formula	symmetry	functional	remark	estimated bandgap [eV]
Ba₄Cu₂O₇	P1̄	ML-GW (G0W0 from r2SCAN)	-	1.64
NiHf₃Se₆	P31m	ML-GW (G0W0 from r2SCAN)	-	0.73
BaMg₂WN₄	Cmce	ML-hybrid DFT (HSE06)	-	3.55
Na(O2)2F	C2/m	ML-hybrid DFT (HSE06)	-	2.68
ordered Li₂Te₀.₅Se₀.₂₅S₀.₂₅	P1̄	ML-hybrid DFT (HSE06)	-	3.41
Sr₃Al₅In₂O₁₆	Cm	ML-HSE06 with spin-orbit coupling	-	2.97
NbCrBi8Te11	C222	ML-hybrid DFT (HSE06)	-	0.06
Na₄Be₃(PO₄)₃Br	P4̄3n	ML-hybrid DFT (HSE06)	-	7.08
Sr₄Pd₄O₁₁	P1	ML-DD-r2SCANH with spin-orbit coupling	-	2.19
TmTiPtZnSn2	R3m	ML-hybrid DFT (HSE06)	4f levels left out	0.08
Co₃Ge₂Hf	P1	ML-hybrid DFT (HSE06)	-	0.00
K₂YbFe(CN)₆	Fm3̄m	ML-hybrid DFT (HSE06)	-	2.25
Li₄RaB₂N₄	Imm2	ML-DD-r2SCANH with spin-orbit coupling	-	4.61
Na₂CaH₄	I4/mmm	ML-hybrid DFT (HSE06)	-	4.37
FrZrAgRuCl₉	C2	ML-hybrid DFT (HSE06)	-	1.88
LaAuSbS	R3̄	ML-hybrid DFT (HSE06)	-	0.28